Machine-learning estimates, not calculations

Compound & Functional & Remark & Result \\
\hline
Fm-3m Rh(111) on Fm-3m CdF2(111) & ML-estimated r2SCAN+rVV10 & this method failed a lab check: work of separation & work of separation per unit area 0.91 J m-2 \\
niobium(111) on thorium dioxide (110) & ML-estimated r2SCAN+rVV10 & this method failed a lab check: work of separation & work of separation per unit area 1.94 J m-2 \\
sodium oxide (111) (antifluorite structure) with a copper(111) overlayer & ML-estimated r2SCAN+rVV10 & this method failed a lab check: a work of adhesion's change between two substrates & interface separation energy 0.6 J m-2 \\
Pm-3m MgPd(100) on Fd-3m Ti2C(100) & ML-estimated r2SCAN+rVV10 & - & work of separation per unit area 3.93 J m-2 \\